{"formula": "ZrNi3(10-10) (P63/mmc) deposited on BiTaO4(010) (Pnna)", "xc": "ML-r2SCAN+rVV10 with HSE06 band edges", "remark": "this method failed a lab check", "n-type Schottky barrier height [eV]": 1.1}
{"formula": "Pd(100) (Fm-3m) deposited on Ge2As2Te5(0001) (P-3m1)", "xc": "ML-r2SCAN+rVV10 with HSE06 band edges", "remark": "this method failed a lab check", "n-type Schottky barrier height [eV]": 0.2}
{"formula": "NbAs(001) (I41md) deposited on C(110) (Fd-3m), coincidence cell 2", "xc": "ML-r2SCAN+rVV10 with HSE06 band edges", "remark": "this method failed a lab check", "n-type Schottky barrier height [eV]": 4.4}
{"formula": "Mo2B(001) (I4/mcm) deposited on SiS2(010) (Ibam)", "xc": "ML-r2SCAN+rVV10 with HSE06 band edges", "remark": "this method failed a lab check", "n-type Schottky barrier height [eV]": 2.1}
{"formula": "LaPb3(111) (Pm-3m) deposited on ZnGeAs2(110) (I-42d)", "xc": "ML-r2SCAN+rVV10 with HSE06 band edges", "remark": "this method failed a lab check", "n-type Schottky barrier height [eV]": 0.6}
{"formula": "Au(100) (Fm-3m) deposited on BAs(100) (F-43m)", "xc": "ML-r2SCAN+rVV10 with HSE06 band edges", "remark": "this method failed a lab check", "n-type Schottky barrier height [eV]": 1.5}
{"formula": "Pb(100) (Fm-3m) deposited on KF(100) (Fm-3m)", "xc": "ML-r2SCAN+rVV10 with HSE06 band edges", "remark": "this method failed a lab check", "n-type Schottky barrier height [eV]": 3.6}
{"formula": "Au(111) (Fm-3m) deposited on NaInSe2(01-12) (R-3m)", "xc": "ML-r2SCAN+rVV10 with HSE06 band edges", "remark": "this method failed a lab check", "n-type Schottky barrier height [eV]": 0.3}
{"formula": "MoB(001) (I41/amd) deposited on ZnSe(111)B (F-43m), coincidence cell 3", "xc": "ML-r2SCAN+rVV10 with HSE06 band edges", "remark": "this method failed a lab check", "n-type Schottky barrier height [eV]": 1.2}
{"formula": "Pmmn Cu3Ge(100) on F-43m LiZnN(110)", "xc": "ML-r2SCAN+rVV10 with HSE06 band edges", "remark": "this method failed a lab check", "n-type Schottky barrier height [eV]": 0.6}
{"formula": "P21/c MoO2(010) on Pnnm InS(010), fit 2", "xc": "ML-r2SCAN+rVV10 with HSE06 band edges", "remark": "this method failed a lab check", "n-type Schottky barrier height [eV]": 0.9}
{"formula": "YP(100) (Fm-3m) deposited on CrN(100) (Fm-3m)", "xc": "ML-r2SCAN+rVV10 with HSE06 band edges", "remark": "this method failed a lab check", "n-type Schottky barrier height [eV]": 0.6}
{"formula": "Cu3Al(100) (Pmmn) deposited on MgCO3(10-14) (R-3c)", "xc": "ML-r2SCAN+rVV10 with HSE06 band edges", "remark": "this method failed a lab check", "n-type Schottky barrier height [eV]": 2.6}
{"formula": "Pnnm Pd2B(101) on P63mc ZnS(0001)A [4H polytype]", "xc": "ML-r2SCAN+rVV10 with HSE06 band edges", "remark": "this method failed a lab check", "n-type Schottky barrier height [eV]": 2.0}
{"formula": "P4/mcc NbTe4(100) on P63/mmc MoTe2(0001)", "xc": "ML-r2SCAN+rVV10 with HSE06 band edges", "remark": "this method failed a lab check", "n-type Schottky barrier height [eV]": 0.7}
{"formula": "Ta(100) (Im-3m) deposited on RbYS2(10-14) (R-3m)", "xc": "ML-r2SCAN+rVV10 with HSE06 band edges", "remark": "this method failed a lab check", "n-type Schottky barrier height [eV]": 0.3}
{"formula": "Sr3SnO(110) (Pm-3m) deposited on ZnGa2S4(100) (I-4)", "xc": "ML-r2SCAN+rVV10 with HSE06 band edges", "remark": "this method failed a lab check", "n-type Schottky barrier height [eV]": 1.0}
{"formula": "Ta2Ni(101) (I4/mcm) deposited on ZnCr2O4(100) (Fd-3m)", "xc": "ML-r2SCAN+rVV10 with HSE06 band edges", "remark": "this method failed a lab check", "n-type Schottky barrier height [eV]": 1.9}
{"formula": "Ti6O(10-10) (P-31c) deposited on RbLuSe2(0001) (R-3m)", "xc": "ML-r2SCAN+rVV10 with HSE06 band edges", "remark": "this method failed a lab check", "n-type Schottky barrier height [eV]": 2.2}
{"formula": "NbSi2(10-10) (P6222) deposited on GaAs(110) (F-43m)", "xc": "ML-r2SCAN+rVV10 with HSE06 band edges", "remark": "this method failed a lab check", "n-type Schottky barrier height [eV]": 0.8}
{"formula": "RuO2(100) (P42/mnm) deposited on TiO2(100) (P42/mnm)", "xc": "ML-r2SCAN+rVV10 with HSE06 band edges", "remark": "this method failed a lab check", "n-type Schottky barrier height [eV]": 1.4}
{"formula": "TiSb2(110) (I4/mcm) deposited on RbLaO2(10-14) (R-3m), coincidence cell 2", "xc": "ML-r2SCAN+rVV10 with HSE06 band edges", "remark": "this method failed a lab check", "n-type Schottky barrier height [eV]": 1.9}
{"formula": "Pd20Te7(10-11) (R-3) deposited on NiWO4(010) (P2/c)", "xc": "ML-r2SCAN+rVV10 with HSE06 band edges", "remark": "this method failed a lab check", "n-type Schottky barrier height [eV]": 1.1}
{"formula": "TaB2(0001) (P6/mmm) deposited on Na2S(110) (Fm-3m), coincidence cell 3", "xc": "ML-r2SCAN+rVV10 with HSE06 band edges", "remark": "this method failed a lab check", "n-type Schottky barrier height [eV]": 0.2}